Neural-network predictions for known or invented materials (not first-principles results)

We ran ML-DFT (r2SCAN) on monoclinic Sb₂SiO₅ (Pc) and found that its α_e is 3.23.

When K2MnV2Cl2F6 (P21/c) is calculated with ML-r2SCAN+U, the logarithmic derivative of the magnetic moment with respect to volume is 0.05.

We ran ML-DFT (r2SCAN) on rhombohedral Y₃Ag₂Cd₇ (R3̄m) and found that its stiffness coefficient c11 is 111 GPa.

We ran ML-DFT (r2SCAN) on SbMg4Ag4 (I4/m) and found that its largest intraband plasma frequency is 5.77 eV.

We ran ML-r2SCAN+U and HSE06 on rhombohedral SrNiCo₃O₈ (R3̄m) and found that its wavenumber of the highest-lying longitudinal polar phonon is 680 1/cm.

When Zr5AlGa2 (I4/mcm) is calculated with ML-DFT (r2SCAN), the atomisation energy per atom is 5.21 eV per atom.

We ran ML-DFT (r2SCAN) on hexagonal PbTiSe₂ (P6̄m2) and found that its mean imaginary part of the interband dielectric function from 800 to 2500 nm is 19.6.

We ran ML-r2SCAN shifted to the HSE06 gap on rhombohedral AsON (R3̄m) and found that its Δn at 589 nm is 0.162.

When orthorhombic CeFeCuSi (Cmcm) is calculated with ML-DFT (r2SCAN), the magnitude of the spin polarization at the Fermi level is 0.2 %.

We ran ML-DFT (r2SCAN) on the (001) surface of Cs4Ca3H10 (Cmce) and found that its half the trace of the surface stress tensor (tensile positive) is 0.01 N/m.

We ran ML-DFT (r2SCAN) on MgNi6O8 (Fm-3m) and found that its magnitude of the spin polarization at the Fermi level is 74.4 %.

We ran ML-r2SCAN with HSE06 band edges on the point defect Oᵢ in monoclinic Bi₂Ta₂O₇ (C2/m) (growth conditions most conducive to defect formation) (remark: further charges may be stable) and found that its defect formation energy at the valence band maximum (q = +2) is 1.15 eV.

We ran ML-r2SCAN+U+rVV10 and HSE06 on trigonal Ni(OFr)₂ (P3̄m1) and found that its linear birefringence is 0.178.

When triclinic CrTe₅ (P1̄) is calculated with ML-r2SCAN+rVV10, the shear wave velocity is 1.45 km s⁻¹.

We ran ML-r2SCAN+rVV10 on triclinic HgAlCl₄ (P1̄) and found that its estimated SOC-corrected band gap is 3.17 eV.

We ran ML-DFT (r2SCAN) on orthorhombic Er₆Ni₂Sc (Immm) and found that its ρ is 8.77 g/cm^3.